Machine-learning estimates, not calculations

Compound & Symmetry & System & Theory & Remark & E(+/2+) - E_VBM [eV] \\
\hline
monoclinic HfO2 & P21/c, No. 14 & Cd_{Hf}–Fe_{i} complex & surrogate DFT-HSE06 & shallow levels aren't counted & 1.21 \\